The ML-estimated elastic constant C12 of Te0.95Se0.05 is usually quoted as 15.1 GPa.
The ML-estimated atomic volume of HoIn0.96Sn0.04Au is usually quoted as 21.5 Å³/atom.
The ML-estimated highest phonon frequency of Mo3CeNaO8 is usually quoted as 800 cm⁻¹.
The ML-estimated thermal conductivity of TiSiO4 is usually quoted as 2.2 W m⁻¹ K⁻¹.
The ML-estimated atomic volume of LaSi2W2 is usually quoted as 18.01 Å³/atom.
The ML-estimated bulk modulus of Al2K9F15 is usually quoted as 40.8 GPa.
The ML-estimated C_11 of Nb0.22Mo0.78 (No. 229) is usually quoted as 430 GPa.
The ML-estimated enthalpy of formation from the elements of Hf2Zn (space group I4/mcm) is usually quoted as -0.17 eV per atom.